Neural-network predictions for materials that may not exist (not simulated directly):

ML-r2SCAN+rVV10 run on KSnTe₂ (C2/c, monoclinic) finished: predicted energy gap = 0.5 eV
ML-PBEsol run on RbCrNi₂C₂ (Pmc2₁, orthorhombic) finished: predicted energy gap = 0.0 eV
ML-vdW-DF-cx run on Nb₄Zn₃HgS₁₁ (C2, monoclinic) finished: predicted energy gap = 0.0 eV
ML-r2SCAN+rVV10 run on Y₄BiTe₃ (Cmmm, orthorhombic) finished: predicted energy gap = 0.0 eV
ML-r2SCAN+rVV10 run on Ca₂CuInZnSb₃ (P3m1, trigonal) finished: predicted energy gap = 0.0 eV
ML-r2SCAN run on SrAl₄SnO₂(BO₃)₄ (P-1, triclinic) finished: predicted energy gap = 4.5 eV
ML-r2SCAN run on Sr2GeRh3 (R-3m) finished: predicted energy gap = 0.0 eV
ML-TASK run on Lu4AgAuSe8 (Cmmm) finished: predicted energy gap = 0.4 eV